Machine-learning estimates, not calculations

ML-predicted r2SCAN+rVV10 run on Pbcn MgNb2O6(100) on Cmcm MgTi2O5(001) finished: work of separation = 1.69 J/m²
ML-predicted r2SCAN+rVV10 run on rhombohedral PdCoO₂(011̄5)/3C-Ag(100) interface finished: work of separation = 2.05 J/m²
ML-predicted r2SCAN+rVV10 run on tetragonal InGaP₂(112) [zincblende (110)]/rhombohedral KDyS₂(101̄4) interface finished: work of separation = 0.58 J/m²
ML-predicted r2SCAN+rVV10 run on Fm-3m Co2MnAl(111) on P-31c Ti3O(10-10) finished: work of separation = 4.26 J/m²
ML-predicted r2SCAN+rVV10 run on face-centered cubic Rh(100)/orthorhombic Ag₂GeO₃(001) interface (remark: this method failed a lab check: work of separation) finished: work of separation = 2.57 J/m²
ML-predicted r2SCAN+rVV10 run on zabuyelite-structured Li₂CO₃(001)/Be(0001) interface (remark: this method failed a lab check: a work of adhesion's change between two substrates) finished: work of separation = 0.29 J/m²
ML-predicted r2SCAN+rVV10 run on rhombohedral Al₂O₃(011̄2)/M-LiTa₃O₈(010) interface finished: work of separation = 2.25 J/m²
ML-predicted r2SCAN+rVV10 run on body-centered cubic Mo(110)/SiO₂(001) [P4₁2₁2] interface (remark: this method failed a lab check: work of separation) finished: work of separation = 2.18 J/m²